# ML estimates for real and hypothetical materials (not calculations)

Crystal  Symmetry  Method  Result
Ag3Cu2Al  Cmcm  ML-DFT (r2SCAN)  imaginary part of the interband dielectric function at 0.75 eV 52
CoSc2HfO6  Ibca  ML-r²SCAN+U shifted to the HSE06 gap  direct absorption edge (α = 1 μm⁻¹) 4.75 eV